ML estimates for materials that may not exist (not first-principles results).

According to ML-r²SCAN+rVV10 with HSE06 band edges, the InSb (110)/Bi2SiO5 (100) heterojunction has a VBM of the film relative to the substrate of 2.80 eV.
At the ML-r2SCAN level, the (110) surface of Y4Pd3Zn in Pmm2 shows an electron work function of 3.36 eV.
At the ML-HSE06 + SOC level, an In0.5Ga0.5P/Al0.9375Ga0.0625As heterostructure on a (001) Al0.25Ga0.75As substrate (remark: this method failed a lab check) shows a VBM of the first layer relative to the second layer of 0.05 eV.
At the ML-r2SCAN level, the Ag2Zn2SiO5(1 1 0) surface in Ibam shows a VBM depth below vacuum of 5.78 eV.
According to ML-r2SCAN, neutral V(Ca) in Ca4Ga7Sb6 in Im-3m (Ca-rich chemical potentials) has a formation enthalpy of 2.22 eV.
According to ML-RPBE, the (10-14) surface of Sn4TeAsP2 in R-3m has an E_ads(N) from RPBE of 1.14 eV.
At the ML-r2SCAN level, a dilute Ta impurity in Ru in Fm-3m shows a solution energy E_sol (elemental solute reference) of -1.06 eV.
At the ML-r²SCAN+rVV10 with HSE06 band edges level, the ZrH2 (101)/Ta2O5 (100) contact (remark: this method failed a lab check) shows a Schottky barrier height for electrons of 0.48 eV.